Properties predicted by machine learning

a-Ge<sub>28</sub>Sb<sub>12</sub>As<sub>7</sub>Hf<sub>53</sub> | ML-r2SCAN+rVV10 (remark: a learned potential made the glass) | Young's modulus: 104 GPa
amorphous La48Hf36Sr16 oxide | ML-r2SCAN+rVV10 (remark: a learned potential made the glass) | Young's modulus: 89 GPa
amorphous 77Al<sub>2</sub>O<sub>3</sub>-23Ta<sub>2</sub>O<sub>5</sub> (mol%) | ML-r2SCAN+rVV10 (remark: a learned potential made the glass) | Young's modulus: 142 GPa
a-Si<sub>0.8</sub>B<sub>0.2</sub>O<sub>0.778</sub>N<sub>0.748</sub> | ML-r2SCAN+rVV10 (remark: a learned potential made the glass) | Young's modulus: 139 GPa
Fe<sub>76</sub>Zr<sub>9</sub>B<sub>12</sub>Mg<sub>3</sub> amorphous alloy | ML-r2SCAN (remark: a learned potential made the glass; the modulus is about 15% above a fully relaxed glass's) | Young's modulus: 135 GPa
amorphous Nb27S43Te30 | ML-r2SCAN+rVV10 (remark: a learned potential made the glass) | Young's modulus: 33.2 GPa
amorphous 59.5Al<sub>2</sub>O<sub>3</sub>-27.6HfO<sub>2</sub>-12.9La<sub>2</sub>O<sub>3</sub> (mol%) | ML-r2SCAN+rVV10 (remark: a learned potential made the glass) | Young's modulus: 130 GPa
amorphous 80HfO<sub>2</sub>-11.1La<sub>2</sub>O<sub>3</sub>-4.4SrO-4.4SiO<sub>2</sub> (mol%) | ML-r2SCAN+rVV10 (remark: a learned potential made the glass) | Young's modulus: 121 GPa
amorphous 65.9SiO<sub>2</sub>-11.7Ta<sub>2</sub>O<sub>5</sub>-22.3HfO<sub>2</sub> (mol%) | ML-r2SCAN+rVV10 (remark: a learned potential made the glass) | Young's modulus: 72 GPa
amorphous 28.2Ta<sub>2</sub>O<sub>5</sub>-51.3SiO<sub>2</sub>-20.5ZrO<sub>2</sub> (mol%) | ML-r2SCAN+rVV10 (remark: a learned potential made the glass) | Young's modulus: 78 GPa
a-As<sub>30</sub>Ge<sub>42</sub>Se<sub>28</sub> | ML-r2SCAN+rVV10 (remark: a learned potential made the glass) | Young's modulus: 38.0 GPa
amorphous 23.5Ta<sub>2</sub>O<sub>5</sub>-46.9ZrO<sub>2</sub>-29.6TiO<sub>2</sub> (mol%) | ML-r2SCAN+rVV10 (remark: a learned potential made the glass) | Young's modulus: 114 GPa